AlCu6Ge3Pt34 (space group No. 123) | ML-r2SCAN | estimated VBM–CBM gap 0.0 eV